# Neural-network predictions for possibly hypothetical materials

ML-r²SCAN+rVV10 gives amorphous B–H (80 at.% B and 20 at.% H, density 1.725 g/cm³) (remark: a learned potential made the glass) a formation energy of 0.2 eV/atom.

ML-r²SCAN+rVV10 predicts that amorphous Ta2O5-La2O3-Al2O3-HfO2 (28.8 mol% Ta2O5, 21.2 mol% La2O3 and 19.5 mol% Al2O3, balance HfO2) (remark: a learned potential made the glass) has a formation energy of -3.4 eV/atom.

ML-r²SCAN+rVV10 gives amorphous Nb2O5-doped La2O3 (11 mol% Nb2O5) (remark: a learned potential made the glass) a formation energy of -3.6 eV/atom.

ML-r²SCAN+rVV10 predicts that amorphous Al36Sb34B30 oxide (remark: a learned potential made the glass) has a formation energy of -2.3 eV/atom.

ML-r²SCAN+rVV10 gives amorphous Zn66In34 oxide (remark: a learned potential made the glass) a formation energy of -1.6 eV/atom.

ML-r²SCAN+rVV10 gives amorphous Ge66Ni34 oxide (remark: a learned potential made the glass) a formation energy of -1.7 eV/atom.

ML-r²SCAN+rVV10 gives amorphous HfO2-SiO2-CaO (34 mol% SiO2 and 8 mol% CaO, balance HfO2) (remark: a learned potential made the glass) a formation energy of -3.4 eV/atom.

ML-r²SCAN+rVV10 gives amorphous Te56Se41Ga3 (remark: a learned potential made the glass) a formation energy of 0.1 eV/atom.

ML-r²SCAN+rVV10 gives amorphous In49Ga25Si26 oxide (remark: a learned potential made the glass) a formation energy of -2.2 eV/atom.

ML-r²SCAN+rVV10 predicts that amorphous Hf44P30Ni26 oxide (remark: a learned potential made the glass) has a formation energy of -3.0 eV/atom.

ML-r²SCAN+rVV10 gives amorphous C64P36 (density 2.583 g/cm³) (remark: a learned potential made the glass) a formation energy of 0.4 eV/atom.

ML-r²SCAN+rVV10 gives amorphous Se39Te37In13Ge11 (remark: a learned potential made the glass) a formation energy of -0.2 eV/atom.

ML-r²SCAN+rVV10 predicts that amorphous WO3-doped MgO (17 mol% WO3) (remark: a learned potential made the glass) has a formation energy of -2.7 eV/atom.

ML-r²SCAN+rVV10 gives amorphous Si0.76C0.24 (density 2.384 g/cm³) (remark: a learned potential made the glass) a formation energy of 0.3 eV/atom.

ML-r2SCAN gives amorphous Ni47Co38B15 (remark: a learned potential made the glass) a formation energy of 0.0 eV/atom.

ML-r²SCAN+rVV10 predicts that amorphous SiO2-TiO2-HfO2 (26 mol% TiO2 and 11 mol% HfO2, balance SiO2) (remark: a learned potential made the glass) has a formation energy of -3.1 eV/atom.

ML-r²SCAN+rVV10 gives amorphous Si60Ge20Sb13Te7 (remark: a learned potential made the glass) a formation energy of 0.2 eV/atom.

ML-r²SCAN+rVV10 predicts that amorphous Si0.85Ca0.15O0.92N0.62 (remark: a learned potential made the glass) has a formation energy of -2.2 eV/atom.

ML-r²SCAN+rVV10 predicts that amorphous Ni72H28 (density 2.240 g/cm³) (remark: a learned potential made the glass) has a formation energy of 0.2 eV/atom.

ML-r²SCAN+rVV10 gives amorphous Si58Al30Zr12 oxynitride with 12% N (remark: a learned potential made the glass) a formation energy of -2.8 eV/atom.

ML-r2SCAN gives amorphous Co71Fe10Ta10B9 (remark: a learned potential made the glass) a formation energy of 0.0 eV/atom.

ML-r²SCAN+rVV10 gives amorphous In62Sn25Hf13 oxide (remark: a learned potential made the glass) a formation energy of -2.1 eV/atom.

ML-r²SCAN+rVV10 gives amorphous Se42As35Ge19Sb4 (remark: a learned potential made the glass) a formation energy of -0.1 eV/atom.

ML-r²SCAN+rVV10 predicts that amorphous SiO2-B2O3-HfO2 (17 mol% B2O3 and 9.4 mol% HfO2, balance SiO2) (remark: a learned potential made the glass) has a formation energy of -2.9 eV/atom.